amorphous Pb67Zr33 oxide
functional: ML-r²SCAN with HSE06's shift
remark: a learned potential made the glass; this method failed a lab check
predicted Tauc gap energy ET: 2.9 eV

Mg3Cr2Si4 (P1)
functional: ML-r2SCAN
remark: without LO-TO splitting
ω_max(Γ): 427 cm⁻¹